Mn2MoSi in Fm-3m, cubic, point defect V_Mo⁰, Mo-rich conditions; ML-DFT-r2SCAN; formation energy 1.49 eV
W3MoS8 in P-6m2, hexagonal, point defect V_W⁰, W-rich conditions; ML-r2SCAN+rVV10; formation energy 6.94 eV
Ag7Pd9 in I4/mmm, tetragonal, point defect V_Pd⁰, Pd-rich conditions; ML-DFT-r2SCAN; formation energy 0.82 eV
Ba2Sr6Mg3Te4O23 in R3, neutral O vacancy, O-rich; ML-DFT-r2SCAN; formation energy 3.12 eV
Hf5Ge3 in P63/mcm, hexagonal, point defect V_Ge⁰, Ge-rich conditions; ML-DFT-r2SCAN; formation energy 4.00 eV
Ba2AgSi3 in P-62m, hexagonal, point defect V_Ba⁰, Ba-rich conditions; ML-DFT-r2SCAN; formation energy 3.16 eV
NaLa5Te7S in P-1, triclinic, point defect V_Te⁰, Te-rich conditions; ML-DFT-r2SCAN; formation energy 3.54 eV
Y5Sn2Bi2 in Cmce, orthorhombic, point defect V_Bi⁰, Bi-rich conditions; ML-r2SCAN+rVV10; formation energy 3.79 eV
TiPdSn in F-43m, cubic, point defect V_Sn⁰, Sn-rich conditions; ML-DFT-r2SCAN; formation energy 4.25 eV
TmCr9Cu4S17 in Pnma, orthorhombic, point defect V_Tm⁰, Tm-rich conditions; ML-DFT-r2SCAN; formation energy 6.29 eV
La4FeSn in Pbca, orthorhombic, point defect V_La⁰, La-rich conditions; ML-DFT-r2SCAN; formation energy 1.32 eV
Zn4TeSe3 in Pmm2, orthorhombic, point defect V_Zn⁰, Zn-rich conditions; ML-r2SCAN+rVV10; formation energy 2.66 eV
LuCuO3 in Pna21, orthorhombic, point defect V_O⁰, O-rich conditions; ML-DFT-r2SCAN; formation energy 1.72 eV
Fe3BeS4 in I-42m, tetragonal, point defect V_Fe⁰, Fe-rich conditions; ML-DFT-r2SCAN; formation energy 1.25 eV
Y3Pt2Au9 in Immm, orthorhombic, point defect V_Au⁰, Au-rich conditions; ML-DFT-r2SCAN; formation energy 0.66 eV
Na6Sn2Te7 in C2/c, monoclinic, point defect V_Te⁰, Te-rich conditions; ML-DFT-r2SCAN; formation energy 0.85 eV